Surrogate-model predictions

ML-predicted r²SCAN+rVV10 run on Ag(111)/C(110) (diamond type) (remark: this method failed its lab check) finished: work of separation (WoS) = 1.99 J/m^2
ML-predicted r²SCAN+rVV10 run on I4/mmm La2BiO2(101) on Ibam Ti6Ge5(010) finished: work of interfacial separation = 1.87 J/m^2
ML-predicted r²SCAN+rVV10 run on Pmc21 AlInN2(010) [wurtzite (10-10)] on I41/a BaMoO4(101) finished: work of interfacial separation = 0.73 J/m^2
ML-predicted r²SCAN+rVV10 run on Pm-3m MgAg(111)/P-3m1 MgBr2(0001) interface (remark: this method failed a lab check: work of separation) finished: work of interfacial separation = 0.21 J/m^2
ML-predicted r²SCAN+rVV10 run on F-43m NiMnSb(110)/I4/mmm In(101) interface finished: work of interfacial separation = 1.48 J/m^2
ML-predicted r²SCAN+rVV10 run on Ag(001)/Al2O3(11−20) (corundum type) (remark: this method failed a lab check: a work of adhesion's change between two substrates) finished: work of separation (WoS) = 0.85 J/m^2
ML-predicted r²SCAN+rVV10 run on R-3m LiRhO2(0001) on Pnnm RuAs2(001) finished: work of interfacial separation = 1.18 J/m^2
ML-predicted r²SCAN+rVV10 run on R-3m Y2C(0001)/Cmcm Fe3Al2Si4(001) interface finished: work of interfacial separation = 3.19 J/m^2
ML-predicted r²SCAN+rVV10 run on Pm-3m YbHg(100) on Imma BaAg2(011) finished: work of interfacial separation = 1.45 J/m^2
ML-predicted r²SCAN+rVV10 run on R-3c Ti2O3(0001) on Fd-3m YRh2(111) finished: work of interfacial separation = 2.67 J/m^2
ML-predicted r²SCAN+rVV10 run on Fd-3m LaRh2(100) on I4/mcm Hf2Si(101) finished: work of interfacial separation = 3.97 J/m^2
ML-predicted r²SCAN+rVV10 run on Pm-3m YZn(100)/R-3m B(01-12) interface (remark: this method failed a lab check: work of separation) finished: work of interfacial separation = 4.23 J/m^2
ML-predicted r²SCAN+rVV10 run on Pm-3m LaSn3(100)/P4132 Nb3Al2C(100) interface finished: work of interfacial separation = 2.73 J/m^2
ML-predicted r²SCAN+rVV10 run on P6/mmm NbAu2(11-20)/I4/mcm Hf2Si(101) interface finished: work of interfacial separation = 3.76 J/m^2
ML-predicted r²SCAN+rVV10 run on I4/mmm TiH2(101) on P6/mmm YB2(10-11) finished: work of interfacial separation = 2.04 J/m^2
ML-predicted r²SCAN+rVV10 run on P-421c Pd4S(100)/Pnma PtGe(001) interface finished: work of interfacial separation = 3.28 J/m^2
ML-predicted r²SCAN+rVV10 run on P6/mmm NdGa2(10-11)/I4/mmm OsAl2(110) interface (remark: this method failed a lab check: work of separation) finished: work of interfacial separation = 2.69 J/m^2
ML-predicted r²SCAN+rVV10 run on I4/mmm KrF2(112)/P4/nmm AgLaOS(102) interface finished: work of interfacial separation = 1.11 J/m^2
ML-predicted r²SCAN+rVV10 run on P4/mmm MnPt(101)/P4/nmm BiOCl(001) interface (remark: this method failed a lab check: work of separation) finished: work of interfacial separation = 0.43 J/m^2
ML-predicted r²SCAN+rVV10 run on I4/mcm CoSn2(110)/P4/mbm Nb3B2(110) interface finished: work of interfacial separation = 3.22 J/m^2
ML-predicted r²SCAN+rVV10 run on Fm-3m HfN(100) on Cmmm Ta5B6(010) finished: work of interfacial separation = 4.69 J/m^2
ML-predicted r²SCAN+rVV10 run on Fm-3m Rh(100) on Pbcn V2C(110) finished: work of interfacial separation = 5.99 J/m^2
ML-predicted r²SCAN+rVV10 run on Cmcm ZrSi2(021)/Pm-3m TlCl(110) interface (remark: this method failed a lab check: work of separation) finished: work of interfacial separation = 0.54 J/m^2
ML-predicted r²SCAN+rVV10 run on P-3m1 Ag2F(01-11)/Fddd Sc2S3(001) interface (remark: this method failed a lab check: work of separation) finished: work of interfacial separation = 1.22 J/m^2